Q: What does ML-r2SCAN+rVV10 with HSE06 band edges give for Ama2 Sr2GeSe4(100) on Fm-3m Cs2TeCl6(100)?
A: The ΔEv (Sr₂GeSe₄ relative to Cs₂TeCl₆) is 0.94 eV.

Task: estimate the ML-DFT-r2SCAN result for Fe and Si on each other's sites in Fe4Si3 [Pnma] (charge: 0).
Answer: formation energy of a close antisite pair 1.61 eV

Task: estimate the ML-r2SCAN+rVV10 result for a (001)-oriented surface of HfSiN [P4/nmm, no. 129].
Answer: E_surf 1.59 J m-2

Q: What does ML-DFT-HSE06 give for amorphous Se₇₃Sb₉Si₉S₉ (remark: a learned potential made the glass)?
A: The estimated gap without tail states is 2.08 eV.

Task: estimate the ML-r2SCAN+U result for ZnWO3 [C2/m].
Answer: incompressibility 155 GPa

Q: What does ML-r2SCAN+rVV10 give for KEuBr4 [P2/c]?
A: The estimated E_gap is 0.10 eV.

Q: What does ML-DFT-r2SCAN give for a (101̄0)-oriented surface of Fe₃B₄ [P3̄m1, no. 164]?
A: The E_surf is 2.49 J m-2.

Q: What does ML-r2SCAN+rVV10 give for amorphous In₂O₃-SnO₂-GeO₂ (41.8 mol% In₂O₃ and 9.9 mol% GeO₂, balance SnO₂) (remark: a learned potential made the glass)?
A: The material density is 6.63 g/cm³.

Q: What does ML-r2SCAN with hybrid band edges give for a-HfTiO₄ deposited on gallium arsenide (remark: a learned potential made the glass; this method failed a lab check)?
A: The conduction-band offset ΔEc (HfTiO₄ relative to GaAs) is 1.09 eV.

Q: What does ML-r2SCAN+U give for the (02-21) surface of PoBiFeRuO6 [R3]?
A: The E_surf is 0.84 J m-2.

Task: estimate the ML-DFT-r2SCAN result for amorphous P₈₂B₁₃Si₅ (remark: a learned potential made the glass).
Answer: material density 3.19 g/cm³

Task: estimate the ML-DFT-r2SCAN result for FrRbBSbF₈ [R3̄m, no. 166].
Answer: effective hole mass 14.0 m0

Task: estimate the ML-DFT-PBEsol result for MoCr₈ [P3₁21, no. 152].
Answer: ΔEf 0.07 eV/atom

Q: What does ML-r2SCAN+rVV10 give for tetragonal copper aluminum ditelluride (110) covered by tetragonal zinc tin phosphide (101) (remark: this method failed a lab check)?
A: The separation work is 0.85 J m-2.

Q: What does ML-HSE06 with spin–orbit coupling give for the Al₀.₁₂₅Ga₀.₈₇₅As₀.₅₆₂₅Sb₀.₄₃₇₅/Al₀.₉₃₇₅Ga₀.₀₆₂₅As₀.₃₇₅Sb₀.₆₂₅ heterojunction grown on GaSb(110) (remark: this method failed a lab check)?
A: The ΔEv (Al₀.₁₂₅Ga₀.₈₇₅As₀.₅₆₂₅Sb₀.₄₃₇₅ relative to Al₀.₉₃₇₅Ga₀.₀₆₂₅As₀.₃₇₅Sb₀.₆₂₅) is 0.31 eV.

Q: What does ML-DFT-r2SCAN give for amorphous Si37Sr34Al29 oxide (remark: a learned potential made the glass)?
A: The estimated electronic gap counting tail states is 4.24 eV.

Q: What does ML-r2SCAN+rVV10 give for caesium pentafluorotellurate(IV) [Pbcm, no. 57]?
A: The average electron effective mass is 1.25 m0.

Task: estimate the ML-r2SCAN+rVV10 result for amorphous Se₄₁Si₃₆Hf₂₃ (remark: a learned potential made the glass).
Answer: Young's modulus of elasticity 54 GPa

Task: estimate the ML-DFT-r2SCAN result for Se as a dilute alloying solute in elemental rhodium [Fm3̄m, no. 225].
Answer: heat of solution with respect to the pure elemental solute 1.02 eV

Task: estimate the ML-r2SCAN+rVV10 result for 1L α-In₂Se₃ (octahedral indium down) contacted by titanium carbide (100).
Answer: unrelaxed work of adhesion 0.57 J m-2

Q: What does ML-r2SCAN+rVV10 give for Al(111) on Mo-ended MoC(0001) (tungsten carbide structure) (remark: this method failed a lab check)?
A: The ideal work of separation (W_sep) is 3.92 J m-2.

Task: estimate the ML-r2SCAN+rVV10 result for monolayer MoSe2 on Fe(110).
Answer: unrelaxed work of adhesion 1.38 J m-2

Task: estimate the ML-r2SCAN+rVV10 with HSE06 band edges result for a tetragonal praseodymium oxychloride (001)/cubic magnesium ditelluride (100) junction (remark: 4f levels left out).
Answer: ΔEv (PrOCl relative to MgTe₂) -2.63 eV

Task: estimate the ML-DFT-r2SCAN result for the (001) surface of CaMg8 [I4/mmm].
Answer: E_surf 0.68 J m-2